{"formula": "Ag2HgSiTe2Se2", "sg": "C2, #5", "case": "In in an interstitial position", "xc": "an ML model of the study of a defect (r²SCAN+rVV10, against HSE06's band edges)", "remark": "further charges may be stable", "formation energy of the defect with the Fermi level at mid-gap, under growth conditions that favour it [eV]": 1.74}
{"formula": "ordered Hg0.25Zn0.75Te", "sg": "Pmn21, #31", "case": "Li on the Zn site, at the allowed chemical potentials that minimize its formation energy", "xc": "ML-r²SCAN+rVV10 with HSE06 band edges", "remark": "further charges may be stable", "defect formation enthalpy with the Fermi energy at midgap [eV]": -0.10}
{"formula": "Ag2VO2(PO4) (silver vanadium phosphorus oxide)", "sg": "P-1, #2", "case": "O vacancy defect, at the allowed chemical potentials that minimize its formation energy", "xc": "ML-r²SCAN with HSE06 band edges", "remark": "further charges may be stable", "defect formation enthalpy with the Fermi energy at midgap [eV]": 1.72}
{"formula": "As2W3O12", "sg": "Pbcn, #60", "case": "O self-interstitial, at the allowed chemical potentials that minimize its formation energy", "xc": "ML-r²SCAN with HSE06 band edges", "remark": "further charges may be stable", "defect formation enthalpy with the Fermi energy at midgap [eV]": 1.84}
{"formula": "CuHg2AlSe4", "sg": "I-4", "case": "Ga on Al's site, in the growth that favours it most", "xc": "ML-r²SCAN+rVV10 with HSE06 band edges", "remark": "further charges may be stable", "defect formation enthalpy with the Fermi energy at midgap [eV]": 0.01}
{"formula": "Te2SO7", "sg": "Pmn21, #31", "case": "Sb on the Te site, at the allowed chemical potentials that minimize its formation energy", "xc": "ML-r²SCAN+rVV10 with HSE06 band edges", "remark": "further charges may be stable", "defect formation enthalpy with the Fermi energy at midgap [eV]": 0.18}
{"formula": "PbAs2O6", "sg": "P-31m, #162", "case": "Ge on the As site", "xc": "an ML model of the study of a defect (r²SCAN+rVV10, against HSE06's band edges)", "remark": "further charges may be stable", "formation energy of the defect with the Fermi level at mid-gap, under growth conditions that favour it [eV]": 0.02}
{"formula": "LaSc7O12", "sg": "C2/c, #15", "case": "Mg on the Sc site, at the allowed chemical potentials that minimize its formation energy", "xc": "ML-r²SCAN with HSE06 band edges", "remark": "further charges may be stable", "defect formation enthalpy with the Fermi energy at midgap [eV]": -0.16}